Machine-learned estimates follow: all values approximate what the named method would give, and none is a calculation or measurement. Some random noise has been added.

Estimated binding energy (positive if they attract) (between neutral defects) for C on a lattice site complexed with the O interstitial in diamond-cubic Ge (ML-estimated HSE06 hybrid DFT): about 0.7 eV.
Density functional theory with ML-estimated HSE06 hybrid DFT puts the association energy (neutral defects, positive means attraction) for a V<sub>Ge</sub>-Co<sub>i</sub> pair in diamond-cubic germanium (Fd-3m, No. 227) at 3.08 eV.
Modelling a Cu–C defect pair (CuGe–CGe) in zinc-blende Si0.5Ge0.5 (an ordered alloy) with ML-estimated HSE06 hybrid DFT, one finds that the binding energy Eb (positive if bound) for neutral pair from neutral constituents is -0.1 eV.
The binding energy (positive if they attract) (between neutral defects) for substitutional vanadium paired with the lithium interstitial in diamond cubic elemental silicon, according to ML-estimated HSE06 hybrid DFT, is 0.78 eV.
The short answer is that the ML-estimated HSE06 hybrid DFT binding energy (positive if they attract) (between neutral defects) for a nearest-neighbor B_Ge–Nb_Ge pair in diamond-cubic germanium (Fd-3m) is 1.2 eV.
At the ML-estimated HSE06 hybrid DFT level, the binding energy (positive if they attract) (between neutral defects) for a complex of a substitutional platinum atom and interstitial manganese in Si is about 1.5 eV.
